compound  symmetry  case  functional  remark  result
Cu(Sn) alloy at 800 K  -  -  ML-DFT (r2SCAN)  -  free energy of segregation to grain boundaries -0.60 eV
CsPdH₄  C2/c  -  ML-HSE06, on the structure from r²SCAN+U  -  electronic permittivity 3.58
Ag2Mg2AlV3O12  Cc  Be on Al's site  an ML model of the study of a defect (r²SCAN, against HSE06's band edges)  further charges may be stable  defect's formation energy in mid-gap, under the growth that favours it 0.42 eV
CaTiO₃/BaTi₀.₂₅Ge₀.₇₅O₃ grown on Ba₀.₅Ca₀.₅TiO₃(001)  -  -  an ML model of a dielectric-dependent hybrid + spin-orbit coupling  this method failed a lab check  electron barrier from the first layer into the second -0.42 eV
manganese selenate (MnSeO₄)  Cmcm  (0 1 0) surface plane, from the bulk band edges  ML-DFT (r2SCAN)  -  ionization potential 7.61 eV
largely disordered La₃Ru/a-Al₂O₃ interface  -  -  ML-DFT (r2SCAN)  a learned potential made the glass; this method failed a lab check  effective work function 3.23 eV
Ra₂PtH₆  Cmce  -  ML-DFT (r2SCAN)  -  static permittivity 13.1
Sr(001) on NaF(001) (rock salt structure)  -  -  ML-r²SCAN+rVV10  this method failed a lab check  work of separation 0.24 J/m²
Eu₆TeO₁₂ (0001) surface  R3̄  -  ML-DFT (r2SCAN)  -  ionization potential 5.39 eV
Mg₂GeSb₃  Amm2  -  ML-DFT (r2SCAN)  -  shear modulus 14.0 GPa
Cs₂HgAlBr₅ (1 0 1) surface  I4mm  from the bulk band edges  ML-hybrid DFT (HSE06)  -  ionization potential 6.24 eV
Bi₂Ge₂O₇  P4₂/n  -  ML-GW (G0W0@r²SCAN)  -  estimated band gap 4.26 eV